Estimates for ideal, clean interfaces

## film of Nb5Se4 (100) [I4/m] on Y2BiO2 (101) [I4/mmm]
ML-estimated r2SCAN+rVV10 results
work of separation: 0.42 J/m²

## Pnma Co2Si(001) on P63/mmc Zn(10-10)
ML-estimated r2SCAN+rVV10 results
work of separation: 2.77 J/m²

## film of CaMg2N2 (10-11) [P-3m1] on HfO2 (10-1) [P21/c]
ML-estimated r2SCAN+rVV10 results
work of separation: 1.68 J/m²

## film of Al (110) [Fm-3m] on Cr2AlC (0001) [P63/mmc]
ML-estimated r2SCAN+rVV10 results
work of separation: 4.33 J/m²